Predictions of a model fitted to DFT for possibly hypothetical materials (not calculations).

ML-r2SCAN meta-GGA gives an amorphous SiO2–HfO2 dielectric stack incorporating a layer of Lu–Na–O with cation fractions of 50% Lu and 50% Na (remark: a learned potential made the glass; this method failed a lab check; the HfO2 is largely crystalline) a ΔV_th of -1.020 V. ML-r²SCAN+rVV10 gives monoclinic Rb3Al2As3 [P2_1/m, #11] a m_h of 1.30 m_e.